Approximate values from a learned model:

At the ML-OFR2 level, AuZn2Bi [#8] shows a formation energy of -0.02 eV/atom.
According to ML-RPBE, the (102) face of Hg2SnGeP4 [#121] has an adsorption energy of H by RPBE of -0.43 eV.
According to ML-HSE06 hybrid DFT, a-Al0.21As0.31Te0.2Se0.1S0.18 (remark: a learned potential made the glass) has an estimated gap without tail states of 1.98 eV.
At the ML-r2SCAN meta-GGA level, TiMnCrSi6 [#21] shows an estimated band gap of 0.00 eV.
At the ML-r2SCAN meta-GGA level, NH4CBO4 [#33] shows a shear modulus of 19.8 GPa.
At the ML-r2SCAN+D3 level, a-Ga0.16Ge0.27Te0.57 (remark: a learned potential made the glass) shows a formation energy of -0.07 eV/atom.
At the ML-r2SCAN meta-GGA level, Mg5Ga6PtAu5 [P-1] shows a plasma frequency of 5.48 eV.
According to ML-r2SCAN+rVV10 with HSE06 band edges, RuAl(110) on MgTiO3(10−14) (ilmenite structure) has an electron barrier of 1.17 eV.